Surrogate-model predictions

According to ML-HSE06, a nearest-neighbor pair of a Zn atom occupying a Hf site and Al on the Zr site in HfZrO4 in Pc (an ordered alloy) (remark: shallow levels aren't counted) has a 0/-1 charge-state transition energy above the VBM of 0.99 eV.
According to ML-estimated HSE06, the S_Ge-Te_Ge pair in Ge-I has a binding energy of the complex formed via S_Ge(0) + Te_Ge(+2) + 2 e⁻ → S_Ge–Te_Ge(0) of 1.67 eV.
According to ML-estimated HSE06, P on O's site next to Y on Hf's site in polar orthorhombic HfO2 has a stabilization energy of the pair in P_O(+3) + Y_Hf(-1) → P_O–Y_Hf(+2) of 0.73 eV.
At the ML-predicted HSE06 level, the B_Ga-C_i pair in wurtzite GaN shows a binding energy for all-neutral constituents of 1.73 eV.
According to ML-predicted HSE06, B on Si's site next to Sc on Si's site in silicon has a binding energy at E_F = the conduction band's bottom of -0.14 eV.
According to surrogate HSE06, the N_Si-S_Si pair in 4H-SiC (remark: shallow levels aren't counted) has a (+1/0) level measured from the valence band maximum of 2.49 eV.
According to ML-predicted HSE06, a complex of the H interstitial and Y substituting for Ga at nearest-neighbour separation in CuAu-I ordered InGaAs2 in P-4m2 (an ordered alloy) has an energy gain upon Y_Ga(0) + H_i(+1) → Y_Ga–H_i(+1) of 0.25 eV.
At the ML-HSE06 level, Cu at an interstitial site directly beside one Y atom in place of a host Ca atom in fluorite CaF2 shows a fixed-charge binding energy (q = -2) of 0.14 eV.
At the ML-HSE06 level, interstitially diffusing H, q = -1 in TiO2 in P42/mnm (rutile) shows a rate-limiting migration barrier of 0.87 eV.
According to surrogate HSE06, the nearest-neighbour configuration of a single Zn atom replacing Al and Na substituting for Al in α-Al2O3 in R-3c has a binding energy for Na_Al(-2) + Zn_Al(-1) → Na_Al–Zn_Al(-3) of -0.92 eV.
According to ML-HSE06, the In_Mg-V_O complex in MgO in Fm-3m (remark: shallow levels aren't counted) has a E_C − ε(+2/+1) of 4.17 eV.
According to surrogate HSE06, substitutional Sr on the Zr site next to the Ba-on-Zr substitution in monoclinic ZrO2 has a neutral binding energy of 1.54 eV.
According to surrogate HSE06, a complex of Ag in place of one Al atom and Fe at an Al site in zinc-blende AlAs in F-43m has a pair binding energy at total charge -2 of 0.08 eV.
At the ML-predicted HSE06 level, one Li atom in place of a host Si atom and Al substituting for Zr on neighbouring sites in zircon, ZrSiO4 shows a neutral complex dissociation energy of 1.74 eV.
At the ML-HSE06 level, a single H interstitial in the first coordination shell of the Be_i defect in 2H-WS2 in P63/mmc shows a binding energy (Fermi level at the valence band's top) of 0.11 eV.
According to ML-estimated HSE06, Ta on Ga's site next to Zn on Ga's site in zinc-blende GaAs in F-43m (remark: shallow levels aren't counted) has a +1/0 level, VBM-referenced of 0.88 eV.